monoclinic SSbTi (C2/m); ML-r2SCAN; absorption cross section per unit volume of a small sphere in water from 400 to 700 nm 16 μm²/μm³